## tetragonal ZnGeAs2 (100) with an AlB2-type ThNi2 (0001) overlayer
ML-r2SCAN+rVV10 with HSE06 band edges results
remark: this method failed a lab check
barrier height ΦBn: 0.7 eV

## Ta3Ti6Cu14Ni7 in C2/m
ML-DFT (r2SCAN) results
predicted bandgap energy: 0.0 eV

## Sr11InP9 in C2/c
ML-r2SCAN+rVV10 results
bulk modulus: 45 GPa

## BaB2TeO6 in R-3, O vacancy (VO), under the most favorable growth conditions for the defect
ML-r2SCAN with HSE06 band edges results
remark: further charges may be stable
energy of defect formation with the Fermi level at the gap centre: 2.5 eV